Surrogate-model predictions

CaBr2 (100) [Pnnm] with a ScAuSn (110) [F-43m] overlayer; ML-predicted r²SCAN+rVV10; separation work 0.63 J/m^2
NiSi2 (111) [Fm-3m] with a PdSb2 (110) [Pa-3] overlayer; ML-predicted r²SCAN+rVV10; separation work 1.7 J/m^2
ErMg (100) [Pm-3m] with a K (100) [Im-3m] overlayer; ML-predicted r²SCAN+rVV10; separation work 0.73 J/m^2
Immm Nb3B4(001) on Fd-3m Bi2Ru2O7(100); ML-predicted r²SCAN+rVV10; separation work 4.2 J/m^2
Pm-3n Cr3Si(110) on P-6m2 MoP(10-10); ML-predicted r²SCAN+rVV10; separation work 4.34 J/m^2
Bi2OS2 (001) [P4/nmm] with an AgLaOS (001) [P4/nmm] overlayer; ML-predicted r²SCAN+rVV10; separation work 1.1 J/m^2
WSe2 (0001) [P6_3/mmc] with a SiGe (110) [F-43m] overlayer; ML-predicted r²SCAN+rVV10; separation work 0.29 J/m^2
MgCu2 (111) [Fd-3m] with a Ti (0001) [P6_3/mmc] overlayer; ML-predicted r²SCAN+rVV10; separation work 4.19 J/m^2
LiZn (111) [Fd-3m] with a RuAl (111) [Pm-3m] overlayer; ML-predicted r²SCAN+rVV10; separation work 3.9 J/m^2
Fm-3m Rh2P(111) on Fm-3m YN(100); ML-predicted r²SCAN+rVV10 (remark: this method failed a lab check: work of separation); separation work 1.94 J/m^2
P-6m2 MoP(0001) on Cmce CoGe2(201); ML-predicted r²SCAN+rVV10; separation work 4.35 J/m^2
RuAl (110) deposited on B2O3 (01−11) (trigonal boria structure); ML-predicted r²SCAN+rVV10 (remark: this method failed a lab check: a work of adhesion's change between two substrates); ideal work of separation (W_sep) 0.61 J/m^2
Ni (111) deposited on SiC (11−20) (4H structure); ML-predicted r²SCAN+rVV10 (remark: this method failed its lab check); ideal work of separation (W_sep) 3.65 J/m^2
P4/mmm FePd(101) on I4/mmm HfH2(101); ML-predicted r²SCAN+rVV10; separation work 2.92 J/m^2
YOF (01-12) [R-3m] with an AlB2 (0001) [P6/mmm] overlayer; ML-predicted r²SCAN+rVV10 (remark: this method failed a lab check: work of separation); separation work 0.88 J/m^2
NbRh3 (100) [Pm-3m] with a Cd (10-10) [P6_3/mmc] overlayer; ML-predicted r²SCAN+rVV10; separation work 3.28 J/m^2